Surrogate-model predictions

We ran surrogate r²SCAN+rVV10 on the hexagonal Zr(0001)/hexagonal Ru(10-11) interface and found that its ideal work of separation (W_sep) is 5.45 J/m^2.